Surrogate-model predictions

At the ML-predicted r2SCAN+rVV10 level, the Mo2N(100)/SiC(110) [F-43m] interface (remark: this method failed a lab check: work of separation) shows an interface separation energy of 3 J/m^2. At the ML-predicted r2SCAN+rVV10 level, P63/mmc Na3P(10-10) on R-3m YOF(0001) shows an interface separation energy of 0.3 J/m^2.